# ML estimates

Q: What does ML-r2SCAN+rVV10 give for P-3m1 Ni2In3 (0001) grown on P4/mmm PdHg (110) (remark: this method failed a lab check)?
A: The work of separation W_sep is 2.0 J/m².

Q: What does ML-r2SCAN with HSE06 band edges give for the ZrCo/4H-SiC (0001) metal-semiconductor junction (remark: this method failed a lab check)?
A: The electron injection barrier is 1.2 eV.

Task: estimate the ML-r²SCAN result for a-SiO2/a-HfO2 (oxide layer: 75% Ac + 25% Y) (remark: a learned potential made the glass; this method failed a lab check; the HfO2 is largely crystalline).
Answer: Vth change -0.56 V

Task: estimate the ML-r²SCAN result for amorphous Te54Al34Ta12 oxide (remark: a learned potential made the glass).
Answer: energy of formation -2.2 eV atom⁻¹

Q: What does ML-r²SCAN give for La3SnAu16 in Cmm2?
A: The predicted band gap is 0.0 eV.

Q: What does ML-r²SCAN give for CaSnO3 (calcium tin oxide) in R3c, No. 161?
A: The static dielectric constant is 13.

Q: What does ML-r2SCAN+rVV10 with HSE06 band edges give for C2/m SrBi2O4(100) on I-42d CdGeAs2(100)?
A: The valence-band offset (SrBi2O4 minus CdGeAs2) is -2.1 eV.

Q: What does ML-r2SCAN+rVV10 give for Te14H6Br2S4 in P21/c, No. 14?
A: The effective mass of a hole (m*h) is 1.2 m_0.

Q: What does ML-r2SCAN+rVV10 give for a two-layer VIrTe4 slab (remark: this method failed a lab check)?
A: The ideal work of separation is 0.41 J/m².

Task: estimate the ML-r2SCAN+rVV10 result for Fm-3m ErSb (100) grown on Fm-3m YPo (100) (remark: this method failed a lab check).
Answer: work of separation W_sep 1.0 J/m²

Task: estimate the ML-r2SCAN+rVV10 result for RbNa2P in Pmmn.
Answer: conduction-band effective mass 0.16 m_0

Task: estimate the ML-HSE06 + spin-orbit coupling result for AlAs0.75Sb0.25/In0.3125Al0.0625Ga0.625As0.75P0.25 on GaAs(110) (remark: this method failed a lab check).
Answer: valence-band offset (AlAs0.75Sb0.25 minus In0.3125Al0.0625Ga0.625As0.75P0.25) 0.0 eV

Task: estimate the ML-r²SCAN result for HgC3As4H2 in Pna21, No. 33 (remark: without LO-TO splitting).
Answer: highest Γ-point phonon frequency 2707 1/cm

Task: estimate the ML-r²SCAN result for HfZr2 in P63/mmc.
Answer: electron-phonon resistivity at 300 K 51 μΩ·cm

Q: What does ML-r²SCAN give for the (010) facet of ScWC4 (scandium tungsten carbide) in Cmmm, No. 65?
A: The vacuum work function is 3.7 eV.

Task: estimate the ML-DD-RSH-CAM result for Pt on Sb's site in LiSbF6 in R-3 (remark: further charges may be stable).
Answer: (+/0) defect level above the top of the valence band 3.8 eV